These calculated values have been blurred a little, so none is exact.

Question: For Mg on Al's site in alpha-Al2O3 (R-3c), what is the (-/0) level relative to the valence band maximum in approximate PBE0? Answer: 1.29 eV.
The entry for C_i diffusion in zinc-blende BN (q = 0) records the approximate HSE06 migration barrier for 3D diffusion as about 1.8 eV.
The entry for Cu2WS4(001) with a Ba3GeO(010) overlayer records the approximate r2SCAN+rVV10 with HSE06 band edges valence band offset ΔEv (positive if lower in Cu2WS4) as 1.26 eV.
As for ruthenium-vacancy-assisted migration of ruthenium-site silver in Ru, the vacancy–solute binding energy (positive values indicate attraction) with approximate r2SCAN comes out at about 0.4 eV.
The entry for P for Si in plane 2 (site 1, with 4 Si as neighbours) at a contact of amorphous Ti0.50(Si,Ge)0.50 on Si0.5Ge0.5, sample 3 records the approximate HSE06 + SOC impurity segregation energy from the bulk as -1.14 eV.
What does approximate r2SCAN give for the Qd of aluminum-vacancy-assisted migration of aluminum-site molybdenum in Al? about 3.18 eV.
Next is molybdenum-vacancy-assisted migration of molybdenum-site indium in Mo, where approximate r2SCAN puts the Qd at 3.8 eV.
We consider a vacancy of O next to interstitial H in wurtzite ZnO (P63mc) (remark: the atom fills the vacancy), for which the approximate HSE06 pair binding energy (n-type limit, EF = Ec, energy released on pairing) is about 1.01 eV.
The approximate r2SCAN number for the (-/2+) level relative to the valence band maximum of a pair made of carbon at the nitrogen position and cadmium at the gallium position in GaN is 0.30 eV.
For oxygen-vacancy-assisted migration of oxygen-site carbon in polar orthorhombic HfO2 (q = -2), the Em along [0 0 1] expected from approximate r2SCAN is 3.39 eV.
Checked the approximate r2SCAN with hybrid band edges VBO (barrier for holes from 4H-SiC into Ti0.6Ga0.4O1.31N0.33) for the amorphous Ti0.6Ga0.4O1.31N0.33/4H-SiC insulator-semiconductor interface (remark: a learned potential made the glass) and got about 0.76 eV.
With approximate HSE06, the substitutional impurity energy on the nitrogen site in the bulk region of Al0.25Ga0.75N, referenced to the principal interface site for C in place of N at the interface of Al0.25Ga0.75N on GaN(0001) (2.85×10¹⁴ per cm²) is about 0.34 eV.
The approximate HSE06 result for the metastable (+/2+) level's depth below the conduction band minimum of F on O's site next to interstitial H in cubic Sc2O3 (Ia-3) is 0.4 eV.
The entry for a pair made of fluorine at the oxygen position and tantalum at the hafnium position in ordered Hf0.5Zr0.5O2 (Pc, monoclinic, chemically ordered alloy) (remark: F_O–Ta_Hf(-6) may not be converged; some electrons of F_O–Ta_Hf(-6) may be the host's own) records the approximate HSE06 metastable (6-/5-) level relative to the valence band maximum as about 5.39 eV.
Estimated p-type SBH for Sm/3C-SiC(110) (remark: this method failed its lab check; 4f levels left out) (approximate r2SCAN with HSE06 band edges): about 1.3 eV.
Going by approximate HSE06, the (-/+) level's depth below the conduction band minimum for tin at the aluminum position in AlN should be 1.35 eV.
